Within ML-r2SCAN, As/V site exchange in tetragonal HfVAs (P4/n, #85) (charge: 0) is found to have an energy cost of swapping two nearby atoms of 3.6 eV.
Ba(110) on N-ended TaN(11−21) (ε-TaN structure) was studied in ML-r²SCAN+rVV10 (remark: this method failed a lab check), where its interfacial work of separation equals 1.9 J/m2.